crystal	symmetry	method	remark	result
BaAg2GeTe4	I-42m	ML-hybrid DFT (HSE06)	-	predicted band gap 0.22 eV
Ba3AlS4F	Pnma	ML-r²SCAN+rVV10	without LO-TO splitting	highest zone-center phonon frequency 523 cm⁻¹